At the ML-HSE06 with spin–orbit coupling level, In0.25Ga0.75As/GaAs0.125P0.875 on GaAs(001) (remark: this method failed a lab check) shows an electron barrier from the first layer into the second of 0.32 eV.
At the ML-HSE06 with spin–orbit coupling level, the InP0.9375As0.0625/AlSb0.75As0.25 interface, strained to In0.25Al0.75As (001) (remark: this method failed a lab check) shows an electron barrier from the first layer into the second of 0.46 eV.
At the ML-HSE06 with spin–orbit coupling level, ZnS/ZnS0.5Te0.5 on GaAs(001) (remark: this method failed a lab check) shows an electron barrier from the first layer into the second of 0.28 eV.
At the ML-HSE06 with spin–orbit coupling level, the Ga0.75Al0.25P/GaP interface, strained to GaAs0.5P0.5 (001) (remark: this method failed a lab check) shows an electron barrier from the first layer into the second of 0.08 eV.
At the ML-HSE06 with spin–orbit coupling level, the In0.75Al0.1875Ga0.0625As/GaP0.125As0.875 interface, strained to InP (110) (remark: this method failed a lab check) shows an electron barrier from the first layer into the second of -0.08 eV.
At the ML-HSE06 with spin–orbit coupling level, the Si0.5625Ge0.34375Sn0.09375/Ge0.4375Si0.5625 interface, strained to Si0.25Ge0.75 (001) (remark: this method failed a lab check) shows an electron barrier from the first layer into the second of -0.13 eV.
According to ML-HSE06 with spin–orbit coupling, the GaSb0.9375As0.0625/AlSb0.625As0.375 interface, strained to GaSb (001) (remark: this method failed a lab check) has an electron barrier from the first layer into the second of 0.28 eV.
According to ML-HSE06 with spin–orbit coupling, the GaAs/In0.25Al0.75As0.1875Sb0.8125 interface, strained to AlAs0.3125Sb0.6875 (001) (remark: this method failed a lab check) has an electron barrier from the first layer into the second of 1.00 eV.
According to ML-HSE06 with spin–orbit coupling, the Al0.6875Ga0.3125As0.5P0.5/Ge interface, strained to Ge (001) (remark: this method failed a lab check) has an electron barrier from the first layer into the second of 0.09 eV.
According to ML-HSE06 with spin–orbit coupling, the Mg0.25Cd0.75S/Al0.3125Ga0.6875As0.8125Sb0.1875 interface, strained to InP (110) (remark: this method failed a lab check) has an electron barrier from the first layer into the second of 0.25 eV.
According to ML-HSE06 with spin–orbit coupling, AlAs/In0.3125Ga0.6875As0.1875Sb0.8125 on AlSb(110) (remark: this method failed a lab check) has an electron barrier from the first layer into the second of -0.02 eV.
At the ML-HSE06 with spin–orbit coupling level, In0.375Al0.125Ga0.5As/AlAs0.6875Sb0.3125 on InP(110) (remark: this method failed a lab check) shows an electron barrier from the first layer into the second of 0.71 eV.
According to ML-HSE06 with spin–orbit coupling, the Ga0.6875In0.3125As/Mg0.9375Cd0.0625Se interface, strained to AlP (110) (remark: this method failed a lab check) has an electron barrier from the first layer into the second of 0.21 eV.
According to ML-HSE06 with spin–orbit coupling, the GaSb/InP0.875As0.125 interface, strained to InAs (001) (remark: this method failed a lab check) has an electron barrier from the first layer into the second of -0.51 eV.
According to ML-HSE06 with spin–orbit coupling, AlAs/In0.3125Ga0.6875As on InP(001) (remark: this method failed a lab check) has an electron barrier from the first layer into the second of -0.58 eV.
According to ML-HSE06 with spin–orbit coupling, the GaSb0.625As0.375/InP0.6875As0.3125 interface, strained to GaAs (110) (remark: this method failed a lab check) has an electron barrier from the first layer into the second of -0.25 eV.